Learned estimates of DFT results (not first-principles results)

Al3Cu on a-Al2O3 | ML-r2SCAN (remark: a learned potential made the glass) | unrelaxed work of separation 1.6 J/m²
Al3Ni on a-ZrO2, with 2 interfacial O atoms per nm² | ML-r2SCAN (remark: a learned potential made the glass) | unrelaxed work of separation 2.7 J/m²
crystalline NbIr on amorphous HfO2 | ML-r2SCAN (remark: a learned potential made the glass) | unrelaxed work of separation 3.7 J/m²
largely disordered Y on amorphous ZrO2 | ML-r2SCAN (remark: a learned potential made the glass) | unrelaxed work of separation 5.1 J/m²
crystalline Mo3NbC4 on amorphous HfO2 | ML-r2SCAN (remark: a learned potential made the glass) | unrelaxed work of separation 1.3 J/m²
Al3Mg on a-SiO2 | ML-r2SCAN (remark: a learned potential made the glass) | unrelaxed work of separation 1.1 J/m²
crystalline WNbC2 on amorphous ZrO2 | ML-r2SCAN (remark: a learned potential made the glass) | unrelaxed work of separation 1.6 J/m²
MoMg on a-HfSiO4, with 2 interfacial O atoms per nm² | ML-r2SCAN (remark: a learned potential made the glass) | unrelaxed work of separation 1.8 J/m²
crystalline Zr3ScN4 on amorphous SiO2 | ML-r2SCAN (remark: a learned potential made the glass) | unrelaxed work of separation 1.3 J/m²
Os3Sr on a-Al2O3 | ML-r2SCAN (remark: a learned potential made the glass) | unrelaxed work of separation 1.8 J/m²
crystalline RhW on a-ZrO2, with 2 interfacial O atoms per nm² | ML-r2SCAN (remark: a learned potential made the glass) | unrelaxed work of separation 3.0 J/m²
crystalline Pd3Zr on a-HfSiO4 | ML-r2SCAN (remark: a learned potential made the glass) | unrelaxed work of separation 2.0 J/m²
SrOs on amorphous HfSiO4 | ML-r2SCAN (remark: a learned potential made the glass) | unrelaxed work of separation 2.1 J/m²
PtW on a-HfSiO4 | ML-r2SCAN (remark: a learned potential made the glass) | unrelaxed work of separation 1.1 J/m²
MoNb on amorphous HfO2 | ML-r2SCAN (remark: a learned potential made the glass) | unrelaxed work of separation 2.8 J/m²
Mo3Pb on a-Al2O3 | ML-r2SCAN (remark: a learned potential made the glass) | unrelaxed work of separation 0.5 J/m²
IrSc on amorphous SiO2 | ML-r2SCAN (remark: a learned potential made the glass) | unrelaxed work of separation 2.4 J/m²
SnSr on amorphous Al2O3 with 7 O/nm² between them | ML-r2SCAN (remark: a learned potential made the glass) | unrelaxed work of separation 2.4 J/m²
Mo3Si on a-Al2O3 | ML-r2SCAN (remark: a learned potential made the glass) | unrelaxed work of separation 1.6 J/m²
crystalline AlMo on a-HfO2 | ML-r2SCAN (remark: a learned potential made the glass) | unrelaxed work of separation 2.4 J/m²
Ti3In on a-Al2O3 | ML-r2SCAN (remark: a learned potential made the glass) | unrelaxed work of separation 1.9 J/m²
crystalline Ta3Zn on a-HfO2 | ML-r2SCAN (remark: a learned potential made the glass) | unrelaxed work of separation 3.3 J/m²
largely disordered VTl on a-HfO2, with 4.5 interfacial O atoms per nm² | ML-r2SCAN (remark: a learned potential made the glass) | unrelaxed work of separation 2.3 J/m²
BeRh on a-Al2O3 | ML-r2SCAN (remark: a learned potential made the glass) | unrelaxed work of separation 2.2 J/m²